Output of a DFT surrogate for materials that may not exist.

ML-r2SCAN predicts that TiHfMg$_2$N$_4$ (P2/m) has a predicted E$_g$ of 0.9 eV.